Predictions of a model fitted to DFT for possibly hypothetical materials (not first-principles results).

compound  space group  method  result
V$_3$Ti$_2$LuN$_2$O$_{17}$  Cm  ML-DFT-HSE06  high-frequency dielectric constant ε$_∞$ 3.9
Sr$_6$GeO$_8$  Fm$\bar{3}$m  ML-DFT-r2SCAN  high-frequency dielectric constant ε$_∞$ 3.4
rubidium vanadium fluoride RbVF$_3$  P6$_3$/mmc  ML-DFT-HSE06  high-frequency dielectric constant ε$_∞$ 2.3
AgVTa$_2$La$_4$O$_{13}$  Pc  ML-r2SCANh  high-frequency dielectric constant ε$_∞$ 4.6
TiTeO$_4$  Pna2$_1$  ML-r2SCANh  high-frequency dielectric constant ε$_∞$ 5.4
Na2HfF6  P-3m1  ML-r2SCAN0  high-frequency dielectric constant ε$_∞$ 2.0
Fe2HfO5  Cmcm  ML-r2SCAN and HSE06  high-frequency dielectric constant ε$_∞$ 4.5
NiCoO2  R-3m  ML-DFT-HSE06  high-frequency dielectric constant ε$_∞$ 5.4
Ni$_2$SO$_4$  C2/c  ML-DFT-r2SCAN  high-frequency dielectric constant ε$_∞$ 4.1
Rb7Ga3TeSe7  P3121  ML-DFT-r2SCAN  ε$_∞$ (r2SCAN) 4.0
BCuSO$_5$H  P2$_1$/m  ML-r2SCAN+rVV10 and HSE06  high-frequency dielectric constant ε$_∞$ 2.9
dysprosium magnesium zirconium oxide Dy$_2$MgZrO$_6$  P2$_1$/c  ML-DFT-HSE06  high-frequency dielectric constant ε$_∞$ 3.9